Estimated by a model fitted to DFT

[ML-estimated r2SCAN+rVV10] P6422 TaSi2(0001) on P63/mmc Mg(0001): interface separation energy = 2.15 J/m^2
[ML-estimated r2SCAN+rVV10] tetragonal Nb4O5 (100)/trigonal Ho2O2Se (0001) junction (remark: this method failed a lab check: work of separation): interface separation energy = 2.32 J/m^2